{"formula": "cubic SrO(100)/ilmenite-type CaSnO3(0001) heterojunction", "xc": "ML-r²SCAN+rVV10 with HSE06 band edges", "conduction-band offset (film minus the substrate) [eV]": 1.6}
{"formula": "I4/mmm Sr4P2O(001) on Pm-3m BaSnO3(110)", "xc": "ML-r²SCAN+rVV10 with HSE06 band edges", "conduction-band offset (film minus the substrate) [eV]": 2.2}
{"formula": "orthorhombic InPO4(011)/tetragonal ZnP2(001) heterojunction", "xc": "ML-r²SCAN+rVV10 with HSE06 band edges", "conduction-band offset (film minus the substrate) [eV]": -0.1}
{"formula": "orthorhombic BaPdS2(010)/tetragonal SnO2(101) heterojunction, lattice match 2", "xc": "ML-r²SCAN+rVV10 with HSE06 band edges", "conduction-band offset (film minus the substrate) [eV]": 0.6}
{"formula": "orthorhombic SrCaSn(001)/hexagonal BeO(0001)A heterojunction", "xc": "ML-r²SCAN+rVV10 with HSE06 band edges", "conduction-band offset (film minus the substrate) [eV]": -3.4}
{"formula": "I4/mmm Ca4Bi2O(001) on F-43m BN(100), fit 2", "xc": "ML-r²SCAN+rVV10 with HSE06 band edges", "conduction-band offset (film minus the substrate) [eV]": -2.2}
{"formula": "P21/c As2Se3(010) on P42/mnm SnO2(100)", "xc": "ML-r²SCAN+rVV10 with HSE06 band edges", "conduction-band offset (film minus the substrate) [eV]": 1.8}
{"formula": "rhombohedral KLaO2(0001)/SiC(111)A [F-43m] heterojunction, lattice match 3", "xc": "ML-r²SCAN+rVV10 with HSE06 band edges", "conduction-band offset (film minus the substrate) [eV]": 3.9}
{"formula": "rhombohedral KTbS2(0001)/orthorhombic Sr2Ta2O7(010) heterojunction", "xc": "ML-r²SCAN+rVV10 with HSE06 band edges", "remark": "4f levels left out", "conduction-band offset (film minus the substrate) [eV]": 1.9}
{"formula": "orthorhombic ZnSiN2(100)/orthorhombic Ca2Sn(101) heterojunction", "xc": "ML-r²SCAN+rVV10 with HSE06 band edges", "conduction-band offset (film minus the substrate) [eV]": 1.8}
{"formula": "orthorhombic Ag2O3(010)/tetragonal KInTe2(100) heterojunction", "xc": "ML-r²SCAN+rVV10 with HSE06 band edges", "conduction-band offset (film minus the substrate) [eV]": -0.7}
{"formula": "tetragonal HfO2(001)/tetragonal BiOI(001) heterojunction", "xc": "ML-r²SCAN+rVV10 with HSE06 band edges", "conduction-band offset (film minus the substrate) [eV]": 2.6}
{"formula": "antiperovskite Na3OCl(110)/cubic PbSe(110) heterojunction", "xc": "ML-r²SCAN+rVV10 with HSE06 band edges", "conduction-band offset (film minus the substrate) [eV]": 2.0}
{"formula": "β-K2SO4(100)/trigonal AlPO4(0001) heterojunction", "xc": "ML-r²SCAN+rVV10 with HSE06 band edges", "conduction-band offset (film minus the substrate) [eV]": 0.5}
{"formula": "orthorhombic Bi2SiO5(100)/rhombohedral CaSnF6(11-20) heterojunction", "xc": "ML-r²SCAN+rVV10 with HSE06 band edges", "conduction-band offset (film minus the substrate) [eV]": -0.8}
{"formula": "orthorhombic BaZnF4(010)/mullite-type Bi2Al4O9(001) heterojunction, lattice match 3", "xc": "ML-r²SCAN+rVV10 with HSE06 band edges", "conduction-band offset (film minus the substrate) [eV]": 0.5}
{"formula": "cubic InP(110)/tetragonal Ba2OTe(001) heterojunction", "xc": "ML-r²SCAN+rVV10 with HSE06 band edges", "conduction-band offset (film minus the substrate) [eV]": -0.9}
{"formula": "half-Heusler VFeSb(110)/cubic SnTe(110) heterojunction", "xc": "ML-r²SCAN+rVV10 with HSE06 band edges", "conduction-band offset (film minus the substrate) [eV]": 0.5}
{"formula": "cubic SrN2O6(100)/cubic Si(110) heterojunction, lattice match 2", "xc": "ML-r²SCAN+rVV10 with HSE06 band edges", "conduction-band offset (film minus the substrate) [eV]": 0.3}
{"formula": "cubic Na2Se(111)/orthorhombic Sr3GeO(100) heterojunction", "xc": "ML-r²SCAN+rVV10 with HSE06 band edges", "conduction-band offset (film minus the substrate) [eV]": -0.7}
{"formula": "cubic K2O(110)/tetragonal HfO2(101) heterojunction", "xc": "ML-r²SCAN+rVV10 with HSE06 band edges", "conduction-band offset (film minus the substrate) [eV]": -1.1}
{"formula": "tetragonal AgAlS2(110)/kesterite Cu2ZnSnS4(001) heterojunction", "xc": "ML-r²SCAN+rVV10 with HSE06 band edges", "conduction-band offset (film minus the substrate) [eV]": 0.9}
{"formula": "P21/m ZrS3(001) on Fm-3m LiF(100)", "xc": "ML-r²SCAN+rVV10 with HSE06 band edges", "conduction-band offset (film minus the substrate) [eV]": -5.6}
{"formula": "HfO2(010) [Pbca]/cubic Mg2Sn(111) heterojunction", "xc": "ML-r²SCAN+rVV10 with HSE06 band edges", "conduction-band offset (film minus the substrate) [eV]": 0.8}
{"formula": "rhombohedral BaSiF6(11-20)/cubic InP(110) heterojunction", "xc": "ML-r²SCAN+rVV10 with HSE06 band edges", "conduction-band offset (film minus the substrate) [eV]": 3.7}
{"formula": "orthorhombic SrBi2Ta2O9(110)/tetragonal SnO2(110) heterojunction, lattice match 3", "xc": "ML-r²SCAN+rVV10 with HSE06 band edges", "conduction-band offset (film minus the substrate) [eV]": 1.4}
{"formula": "cubic AlP(110)/cubic InAs(100) heterojunction", "xc": "ML-r²SCAN+rVV10 with HSE06 band edges", "conduction-band offset (film minus the substrate) [eV]": 1.0}
{"formula": "P-3m1 ZrS2(0001) on R-3c TeO3(0001)", "xc": "ML-r²SCAN+rVV10 with HSE06 band edges", "conduction-band offset (film minus the substrate) [eV]": 1.0}
{"formula": "Fm-3m RbCl(100) on P21 HfZrO4(001) [ferroelectric hafnia (100)]", "xc": "ML-r²SCAN+rVV10 with HSE06 band edges", "conduction-band offset (film minus the substrate) [eV]": 0.5}
{"formula": "orthorhombic YF3(010)/tetragonal KN3(100) heterojunction", "xc": "ML-r²SCAN+rVV10 with HSE06 band edges", "conduction-band offset (film minus the substrate) [eV]": 1.1}
{"formula": "trigonal HfS2(0001)/kesterite Cu2ZnSnS4(001) heterojunction, lattice match 2", "xc": "ML-r²SCAN+rVV10 with HSE06 band edges", "conduction-band offset (film minus the substrate) [eV]": -0.5}
{"formula": "cubic CaO(100)/cubic Rb2TeCl6(110) heterojunction, lattice match 2", "xc": "ML-r²SCAN+rVV10 with HSE06 band edges", "conduction-band offset (film minus the substrate) [eV]": 3.8}